SnV₂Te₂O₁₀ (#2)
functional: ML-r2SCAN+U
energy separation to the next valence band of the same spin: 0.17 eV

Cu(C₅H₃O₂N₂)(N₃) (#15)
functional: ML-r2SCAN+rVV10
energy separation to the next valence band of the same spin: 0.01 eV

Ba₄CePu₃O₁₂ (#229)
functional: ML-r2SCAN meta-GGA
energy separation to the next valence band of the same spin: 0.02 eV

Rb₂CuCrCl₆ (#12)
functional: ML-r2SCAN+U+rVV10
energy separation to the next valence band of the same spin: 0.10 eV